Task: estimate the ML-HSE06 + SOC result for the interface of In0.125Al0.25Ga0.625As0.5625Sb0.4375 with InP0.8125As0.1875, strained to GaP0.25Sb0.75 (110) (remark: this method failed a lab check).
Answer: band offset CBM(InAs0.1875P0.8125) − CBM(In0.125Al0.25Ga0.625As0.5625Sb0.4375) -0.36 eV